crystal	space group	system	functional	remark	result
monolayer Bi2Te3 on Ru(0001)	-	-	ML-r2SCAN+rVV10 with HSE06 band edges	this method failed a lab check	electron barrier -0.7 eV
H-terminated diamond(001)–Zr5Ge3 interface	-	-	ML-r2SCAN with HSE06 band edges	this method failed a lab check	electron barrier 4.7 eV
HgCdYAsS2	Cc, #9	-	ML-HSE	-	estimated band gap 1.5 eV
V2CoSe4	C2/m, #12	-	ML-HSE	-	estimated band gap 0.8 eV
interface between Zn(0001) and ZnO(10−10) (wurtzite structure)	-	-	ML-r2SCAN+rVV10	this method failed a lab check	work of separation 1.1 J/m²
Ru with Pd in solid solution (600 K)	-	-	ML-r²SCAN	-	free energy of segregation to grain boundaries -0.4 eV
Mn6V7	R-3m, #166	-	ML-r²SCAN	-	estimated band gap 0.0 eV
AuZn2LuTe4	R3m, #160	Au/Lu site exchange, charge: 0	ML-r2SCAN+rVV10	-	energy to exchange two nearby atoms 1.2 eV